Learned estimates of DFT results for known or invented materials (not calculations).

With ML-HSE06, we obtain for BaEu2Mg8 (Immm) an estimated band gap Eg of 0.00 eV.